Estimated by a model fitted to DFT

crystal; case; functional; remark; ε(0/+) − Ev [eV]
monoclinic hafnia; complex formed by a niobium substitutional on hafnium and a tellurium substitutional on oxygen; surrogate DFT-HSE06; shallow levels aren't counted; 3.69